{"compound": "ordered Mg₀.₅Hg₁.₅In", "space_group": "P-6m2, no. 187", "method": "ML-r2SCAN", "reflectance at the dip minimum [%]": 78.0}
{"compound": "Mg-Mn-Rh compound MgMnRh₂", "space_group": "P4/mmm, no. 123", "method": "ML-r2SCAN", "magnetic moment per atom [μB per atom]": 0.001}
{"compound": "AgBi2Te3F", "space_group": "P21/m", "method": "ML-r2SCAN shifted to the HSE06 gap", "long-wavelength refractive index": 4.37}
{"compound": "Sc-Co-Ag compound Sc₂CoAg", "space_group": "P4/mmm, no. 123", "method": "ML-r2SCAN", "reflectivity at 633 nm [%]": 44.9}
{"compound": "sodium aluminum dioxide", "space_group": "Pbca, no. 61", "method": "ML-DD-r2SCANH with spin-orbit coupling", "smallest vertical gap relative to the band gap Eg, both from DD-r2SCANH [eV]": 0.000}
{"compound": "rubidium sodium cadmium chloride (RbNaCdCl₄)", "space_group": "P2₁/m, no. 11", "method": "ML-r2SCAN+rVV10 shifted to the HSE06 gap", "absorption coefficient at 589 nm from direct transitions [per μm]": 0.0}
{"compound": "nickel tungsten telluride (Ni₂WTe₄)", "space_group": "P-42m, no. 111", "system": "calculated at 300 K", "method": "ML-r2SCAN+rVV10", "percentage contribution of four-phonon processes to the scattering of heat-carrying phonons": 6.5}
{"compound": "Ba2PdBi6", "space_group": "P-3m1", "method": "ML-r2SCAN+rVV10", "minimum plasma frequency [eV]": 3.49}
{"compound": "Fm-3m Li₂Se(110) grown on R-3c Al₂O₃(01-12)", "method": "ML-r2SCAN+rVV10", "minimum distance across the interface d_min [Å]": 1.92}
{"compound": "EuZrSi₂O₇", "space_group": "C2, no. 5", "system": "Nb dopant on a Zr site", "method": "ML-DD-RSH-CAM", "remark": "further charges may be stable", "(−/0) CTL below the CBM [eV]": 0.92}
{"compound": "tantalum palladium boride (Ta₂PdB₃)", "space_group": "P-31m, no. 162", "method": "ML-r2SCAN", "imaginary dielectric function ε2 (interband only) at 2 eV": 20.6}
{"compound": "Im-3m Na(110) grown on P4₂/mnm MoO₂(100)", "method": "ML-r2SCAN+rVV10", "minimum distance across the interface d_min [Å]": 2.23}
{"compound": "YAgMgCl6", "space_group": "P42nm", "method": "ML-r2SCAN", "predicted V(dE_g/dV) [eV]": 2.16}
{"compound": "scandium tantalum germanide (Sc₂Ta₅Ge₄)", "space_group": "Pmm2, no. 25", "method": "ML-r2SCAN", "average speed of sound [km/s]": 3.31}
{"compound": "ordered Mg₀.₅Cd₀.₅Cl₂", "space_group": "R-3m, no. 166", "method": "ML-r2SCAN shifted to the HSE06 gap with spin–orbit coupling", "optical anisotropy Δn in the long-wavelength limit": 0.029}
{"compound": "CuHfAu4Zn2", "space_group": "P4/mmm", "method": "ML-r2SCAN", "avg. Im ε_inter for λ from 800 to 2500 nm": 39.0}
{"compound": "Na₆CrO₅Br", "space_group": "Pm, no. 6", "method": "ML-r2SCAN+U", "electron mass parallel to the c-axis [m_0]": 7.9}
{"compound": "yttrium cobalt germanide (YCo₆Ge₆)", "space_group": "I-43m, no. 217", "method": "ML-r2SCAN", "average speed of sound [km/s]": 3.67}
{"compound": "Ba₃CrFe₉P₂O₂₃", "space_group": "P1, no. 1", "method": "ML-r2SCAN+U shifted to the HSE06 gap", "n(589 nm)": 2.17}
{"compound": "zinc copper oxide (Zn₃CuO)", "space_group": "Pm-3m, no. 221", "method": "ML-r2SCAN", "saturation magnetization [T]": 0.027}
{"compound": "Im-3m Ta(110) grown on I-43d Bi₄Ge₃O₁₂(100)", "method": "ML-r2SCAN+rVV10", "interfacial dipole [eV]": -0.13}
{"compound": "Y2IrKAl4", "space_group": "Amm2", "method": "ML-r2SCAN", "reflectivity at 650 nm [%]": 54.2}
{"compound": "PdZrF8", "space_group": "P21/c", "method": "ML-r2SCAN+rVV10", "Young's modulus [GPa]": 73}
{"compound": "praseodymium niobium oxide (Pr₃NbO₇)", "space_group": "Cmcm, no. 63", "method": "ML-r2SCAN", "Young's modulus [GPa]": 195}
{"compound": "Ag3PoSe3I", "space_group": "R3m", "method": "ML-r2SCAN+rVV10 shifted to the HSE06 gap", "n(589 nm)": 3.59}
{"compound": "barium zinc manganese fluoride (Ba₇ZnMn₁₆F₄₈)", "space_group": "P31m, no. 157", "method": "ML-HSE06", "density ρ [g/cm³]": 4.22}
{"compound": "La-Pt-Au compound La₃PtAu₈", "space_group": "R-3m, no. 166", "method": "ML-r2SCAN", "bare intraband plasma frequency ħω_p [eV]": 3.59}
{"compound": "calcium yttrium zinc fluoride (Ca₂YZn₂F₁₁)", "space_group": "P3₂, no. 145", "method": "ML-r2SCAN", "predicted smallest direct gap including spin–orbit coupling (SOC) [eV]": 6.16}
{"compound": "C19H16FeOSe", "space_group": "P1", "method": "ML-r2SCAN+rVV10", "energy difference between the first and second conduction bands [eV]": 0.09}
{"compound": "Li3Y3TiS8", "space_group": "R-3m", "method": "ML-r2SCAN shifted to the HSE06 gap", "long-wavelength refractive index": 2.46}
{"compound": "Sr₁₂Te₆PN₃", "space_group": "P1, no. 1", "method": "ML-r2SCAN+rVV10 shifted to the HSE06 gap", "optical anisotropy Δn in the long-wavelength limit": 0.035}
{"compound": "SrGa2Te2O2", "space_group": "Pmmm", "method": "ML-r2SCAN", "r2SCAN-calculated gap in the absence of spin-orbit effects [eV]": 1.97}